{"compound": "Sr₈Ge₂₈PtAu₃", "space_group": "P2/m, #10", "method": "ML-r2SCAN", "elastic stiffness constant C66 [GPa]": 36}
{"compound": "interface of In₀.₁₈₇₅Ga₀.₈₁₂₅As₀.₂₅Sb₀.₇₅ with Al₀.₂₅Ga₀.₇₅Sb, pseudomorphic on AlAs(001)", "method": "ML-HSE06 + SOC", "estimated bandgap of In₀.₁₈₇₅Ga₀.₈₁₂₅As₀.₂₅Sb₀.₇₅ [eV]": 0.44}
{"compound": "Fe₈Cu", "space_group": "P-62m, #189", "method": "ML-r2SCAN", "cohesive energy [eV per atom]": 4.5}
{"compound": "Zr3Nb7Pd2Au3", "space_group": "R-3m", "method": "ML-r2SCAN", "ε2 at 633 nm": 28}
{"compound": "Ag₂GeS₃", "space_group": "Imm2, #44", "system": "Al_Ge defect", "method": "ML-HSE06", "remark": "further charges may be stable", "trap depth Ec − Et (−1/0) [eV]": 0.5}
{"compound": "Gd3Si2I5", "space_group": "R-3m", "method": "ML-r2SCAN", "modulus of elasticity in tension [GPa]": 25}
{"compound": "Co₄CuC₄", "space_group": "I4/m, #87", "method": "ML-r2SCAN", "absolute DOS spin polarization at EF [%]": 0}
{"compound": "CaHf4Au5", "space_group": "P4/mmm", "method": "ML-r2SCAN", "elastic stiffness constant C44 [GPa]": 48}
{"compound": "Co₃PtGa₄", "space_group": "P4/mmm, #123", "method": "ML-r2SCAN", "R(650 nm) [%]": 47}
{"compound": "Na₂BeGeTe₂S₂", "space_group": "P-1, #2", "method": "ML-r²SCAN+rVV10", "effective hole mass along the crystallographic c axis [mₑ]": 0.9}
{"compound": "Ca₆PtAg₃", "space_group": "P2₁/m, #11", "method": "ML-r2SCAN", "imaginary dielectric function ε2 (interband only) at 1.25 eV": 23}
{"compound": "PtCu₆Au", "space_group": "P4/mmm, #123", "method": "ML-r2SCAN", "ρλ [×10⁻¹⁶ Ω m²]": 12}